Ca5BaRu6 (space group Amm2) | ML-DFT-r2SCAN | E_coh 4.14 eV atom⁻¹
CsCrAs2S7 (space group C2) | ML-r2SCAN shifted to the HSE06 gap | photon energy at which the direct absorption coefficient reaches 1 μm⁻¹ 2.94 eV
Ba3BiP (space group P6_3/mmc), at 300 K | ML-r2SCAN+rVV10 | median free path of the heat carriers 6.4 nm
WCu6Pt (space group Amm2) | ML-DFT-r2SCAN | density of states at the Fermi level with spin-orbit coupling 0.424 per eV per atom
Ba3CaGeAs4Pt5 (space group P63/m) | ML-DFT-r2SCAN | volume-normalized absorption cross section of a small nanosphere in water (700–1350 nm) 7.10 μm²/μm³
CaMg14Hf (space group P4/mmm) | ML-DFT-r2SCAN | volume-normalized absorption cross section of a small nanosphere in water (700–1350 nm) 2.61 μm²/μm³
Hf4FeC2P (space group P-6m2) | ML-DFT-r2SCAN | L* (CIELAB colour) 73.3
Cs3Rh2Ta3O12 (space group Ia-3d) | ML-DFT-HSE06 | density 6.89 g/cc
CsTl2LaBr6 (space group P-1) | ML-r2SCAN+rVV10 | energy separation between the two highest valence bands 0.056 eV
Fe5As4P6H10N5O50 (space group Pc) | ML-r2SCAN+U | valence-band separation Ev1 − Ev2 within the VBM spin channel 0.013 eV
Sn6TePSe3S (space group C2/m) | ML-r2SCAN+rVV10 | formation enthalpy with spin-orbit coupling -0.30 eV atom⁻¹
Ca2Ag3Bi (space group Pmm2) | ML-DFT-r2SCAN | formation enthalpy with spin-orbit coupling -0.39 eV atom⁻¹
Rb2ZrH5F (space group P321) | ML-r2SCAN with spin–orbit coupling | electronic band gap at the r2SCAN+SOC level 3.51 eV
SrYMgIn (space group F-43m) | ML-DFT-r2SCAN | imaginary part of the interband dielectric function at 1.5 eV 19.2
Ca4MnSi2S7 (space group C2) | ML-DFT-r2SCAN | normalized volume derivative of the magnetic moment, (V/M)(dM/dV) 0.05
Zn3Rh2Se3O15 (space group Cmce) | ML-DFT-r2SCAN | birefringence δ 0.096